Estimates for ideal, clean interfaces

{"compound": "hexagonal Tc (101̄0) covered by tetragonal WSi₂ (001)", "method": "estimated r²SCAN+rVV10", "W_sep [J m⁻²]": 4.75}